# Properties predicted by machine learning for known or invented materials

With ML-r²SCAN, we obtain for BaSr6Ga3Pd4Pt3 (I4mm) a lowest plasmon energy ħω_pl of 9.4 eV.
With ML-r²SCAN, we obtain for GeNi5 (P6/mmm, no. 191) a lowest plasmon energy ħω_pl of 16.1 eV.
Calculations on Ce4GdY2As4 (P3m1, no. 156) with ML-r2SCAN+rVV10 yield a lowest plasmon energy ħω_pl of 14.0 eV.
Calculations on Ba2ZnAu3Sn4 (P-4m2, no. 115) with ML-r²SCAN yield a lowest plasmon energy ħω_pl of 11.3 eV.